ML estimates for real and hypothetical materials:

Calculations on an isolated Ag solute atom in tetragonal Sn [I4₁/amd] with ML-r²SCAN yield an E_sol relative to the pure solute element of 0.42 eV.
Calculations on an isolated Co solute atom in fcc Cu with ML-r²SCAN yield an E_sol relative to the pure solute element of 0.53 eV.
Calculations on an isolated Pt solute atom in hexagonal Zr [P6/mmm] with ML-r²SCAN yield an E_sol relative to the pure solute element of -1.36 eV.
With ML-r²SCAN, we obtain for an isolated Sn solute atom in tetragonal Ni [I4/mmm] an E_sol relative to the pure solute element of 0.09 eV.
With ML-r2SCAN+rVV10, we obtain for an isolated Mn solute atom in hexagonal C [P6₃/mmc] an E_sol relative to the pure solute element of 5.04 eV.
With ML-r²SCAN, we obtain for an isolated Sb solute atom in hexagonal Hf [P6₃/mmc] an E_sol relative to the pure solute element of -0.86 eV.
Calculations on an isolated In solute atom in cubic Fe [P4₁32] with ML-r²SCAN yield an E_sol relative to the pure solute element of 0.88 eV.
Calculations on an isolated Mg solute atom in hexagonal Se [P6₃/mmc] with ML-r²SCAN yield an E_sol relative to the pure solute element of -1.66 eV.
Calculations on an isolated Si solute atom in hexagonal Ti [P6₃/mmc] with ML-r²SCAN yield an E_sol relative to the pure solute element of -1.37 eV.
Calculations on an isolated Ge solute atom in body-centered tetragonal In with ML-r²SCAN yield an E_sol relative to the pure solute element of 0.75 eV.
With ML-r²SCAN, we obtain for an isolated Zr solute atom in face-centered cubic Ag an E_sol relative to the pure solute element of 0.39 eV.
Calculations on a dilute P solute in Ce [P63/mmc] with ML-r²SCAN yield an E_sol relative to the pure solute element of -2.17 eV.
Calculations on an isolated In solute atom in rhombohedral Pt [R3̄m] with ML-r2SCAN+rVV10 yield an E_sol relative to the pure solute element of -1.46 eV.
With ML-r²SCAN, we obtain for an isolated Rh solute atom in cubic Zn [Fm3̄m] an E_sol relative to the pure solute element of -1.14 eV.
With ML-r²SCAN, we obtain for an isolated Si solute atom in cubic Ir [Fm3̄m] an E_sol relative to the pure solute element of -0.43 eV.
With ML-r²SCAN, we obtain for an isolated Pd solute atom in hexagonal Co [P6₃/mmc] an E_sol relative to the pure solute element of 0.40 eV.
Calculations on a dilute Ga solute in Sc [I-43m] with ML-r²SCAN yield an E_sol relative to the pure solute element of -1.26 eV.